Machine-learning estimates, not calculations

estimated HSE06 predicts that C on Zn's site next to interstitial Mn in wurtzite ZnO (remark: shallow levels aren't counted) has a transition level above valence band (+4/+3) of 0.63 eV.
estimated HSE06 predicts that a vacancy of O next to interstitial vanadium (V, which isn't a vacancy) in monoclinic HfO2 [P21/c] (remark: shallow levels aren't counted) has a transition level ε(-3/-2) measured from the VBM of 5.67 eV.
surrogate HSE06 predicts that the Nb_Si-N_i complex in zircon-type HfSiO4 (remark: shallow levels aren't counted) has a transition level above valence band (+1/0) of 2.36 eV.
estimated HSE06 predicts that the Cd_Al-Cu_i pair in α-Al2O3 (remark: shallow levels aren't counted) has a transition level above valence band (+1/0) of 3.16 eV.
ML-predicted HSE06 predicts that substitutional Re on the B site and F on the N sublattice side by side in hexagonal BN (remark: shallow levels aren't counted) has a thermodynamic +1/0 level above the valence band of 2.63 eV.
ML-HSE06 predicts that Sn on the Si site next to a V_Si vacancy in 4H-SiC (remark: shallow levels aren't counted) has a -1/-2 ionization level above the VBM of 2.31 eV.
ML-estimated HSE06 predicts that Li on In's site next to interstitial Na in zinc-blende InP (remark: shallow levels aren't counted) has a transition level above valence band (0/-1) of 0.04 eV.
ML-estimated HSE06 gives the nearest-neighbour pair of a single Ti atom replacing Al and one Mo atom in place of a host Al atom in wurtzite AlN (remark: shallow levels aren't counted) a -1/-2 level relative to the VBM of 5.29 eV.
ML-HSE06 gives a single W atom replacing Hf with substitutional Ca on the Zr site as its nearest neighbour in HfZrO4 [Pc] (an ordered alloy) (remark: shallow levels aren't counted) an energy of the -3/-4 transition above the valence band top of 5.25 eV.